Machine-learning estimates, not calculations

Formula  Method  Remark  Work of separation [J/m²]
monoclinic TaSe₃(001)/hexagonal NiSb(0001)  ML-predicted r2SCAN+rVV10  -  1.9
hexagonal Ti₂AlC(0001)/orthorhombic ScSi(111)  ML-predicted r2SCAN+rVV10  -  3.4
cubic ZnTe(110)/monoclinic ZrS₃(001)  ML-predicted r2SCAN+rVV10  -  0.2
tetragonal WSi₂(110)/orthorhombic NiB(110)  ML-predicted r2SCAN+rVV10  -  4.1
P63/mmc Ti3Al(10-10) on P4/mmm FePt(001)  ML-predicted r2SCAN+rVV10  -  5.2
tetragonal Pt₂Si(112)/cubic Li₃Sb(110)  ML-predicted r2SCAN+rVV10  this method failed a lab check: work of separation  1.8
cubic YH₂(110)/tetragonal Cu₂ZnGeS₄(110)  ML-predicted r2SCAN+rVV10  this method failed a lab check: work of separation  2.5
hexagonal CrSb(0001)/tetragonal MoO₂(100)  ML-predicted r2SCAN+rVV10  -  1.9
hexagonal Hf(101̄1)/orthorhombic Cr₃C₂(001)  ML-predicted r2SCAN+rVV10  -  4.7
cubic ZrMo₂(111)/cubic PbTe(100)  ML-predicted r2SCAN+rVV10  this method failed a lab check: work of separation  2.6
hexagonal LiO(101̄0)/cubic TbN(100)  ML-predicted r2SCAN+rVV10  -  2.1
hexagonal Tm(0001)/hexagonal CdS(101̄0)  ML-predicted r2SCAN+rVV10  this method failed a lab check: work of separation  2.2